Neural-network predictions

monolayer α-In2Se3 (tetrahedral In down) on TaN(100) / ML-r2SCAN+rVV10 / work of adhesion W_adh for rigid separation 2.9 J/m2
Sn (100) contact to single-layer SnO / ML-r2SCAN+rVV10 / work of adhesion W_adh for rigid separation 0.4 J/m2